Estimated by a model fitted to DFT

{"formula": "baddeleyite-type hafnium(IV) oxide", "case": "nearest-neighbor Sc_Hf–Si_Hf pair", "xc": "ML-hybrid DFT (HSE06)", "binding energy (positive if they attract) (between neutral defects) [eV]": 0.68}
{"formula": "m-zirconium(IV) oxide", "case": "nearest-neighbor N_O–P_Zr pair", "xc": "ML-estimated hybrid DFT (HSE06)", "binding energy (positive if they attract) (Fermi level at mid-gap) [eV]": 0.99}